Estimates for ideal, clean interfaces

We ran surrogate r2SCAN+rVV10 on BaO-terminated BaSnO3(001) covered by Ce(001) (remark: this method failed a lab check: a work of adhesion's change between two substrates) and found that its work of separation W_sep is 1.2 J/m^2. When tetragonal YSi2(001) on ZrSiSe(001) is calculated with surrogate r2SCAN+rVV10, the work of separation W_sep is 0.4 J/m^2. We ran surrogate r2SCAN+rVV10 on ZrSiO4(101) covered by CuZn(110) (remark: this method failed a lab check: a work of adhesion's change between two substrates) and found that its work of separation W_sep is 1.2 J/m^2. When ZrIr3(100) on CuAl(001) is calculated with surrogate r2SCAN+rVV10, the work of separation W_sep is 6 J/m^2.